Estimated by a model fitted to DFT

## Pbcn W2C(101) on I41/amd LuVO4(100)
estimated r2SCAN+rVV10 results
remark: this method failed a lab check: work of separation
work of separation W_sep: 1.82 J/m²

## P6₃/mmc C(0001)/Pnnm RuP₂(010) interface
estimated r2SCAN+rVV10 results
remark: this method failed a lab check: work of separation
work of separation W_sep: 0.37 J/m²

## F-43m ScPtSb(110) on I4/mmm Ba2PbO4(001)
estimated r2SCAN+rVV10 results
work of separation W_sep: 1.98 J/m²

## Pnma SrRuO₃(010)/P4̄m2 InGaP₂(112) [zincblende (110)] interface
estimated r2SCAN+rVV10 results
remark: this method failed a lab check: work of separation
work of separation W_sep: 1.15 J/m²

## Fd3̄m ZrMo₂(111)/Fm3̄m Pd(111) interface
estimated r2SCAN+rVV10 results
work of separation W_sep: 5.29 J/m²

## F-43m InP(110) on R-3m KYS2(0001)
estimated r2SCAN+rVV10 results
work of separation W_sep: 0.21 J/m²

## film of K(110) on TaN(112̄0) (ε-TaN type)
estimated r2SCAN+rVV10 results
remark: this method has passed no lab check, and failed one on pairs that react
work of separation W_sep: 1.09 J/m²

## F4̄3m AlP(100)/P4/nmm SnO(001) interface
estimated r2SCAN+rVV10 results
work of separation W_sep: 0.72 J/m²

## Im3̄m Fe(110)/Pm3̄n Nb₃Au(100) interface
estimated r2SCAN+rVV10 results
work of separation W_sep: 4.31 J/m²

## Fm-3m Au(100) on Fm-3m La(111)
estimated r2SCAN+rVV10 results
work of separation W_sep: 3.09 J/m²

## P6/mmm CoSn(0001)/P6₃mc AlN(0001)A interface
estimated r2SCAN+rVV10 results
remark: this method failed a lab check: work of separation
work of separation W_sep: 2.76 J/m²

## P4mm PbTiO₃(100)/Fm3̄m BaS(100) interface
estimated r2SCAN+rVV10 results
work of separation W_sep: 0.8 J/m²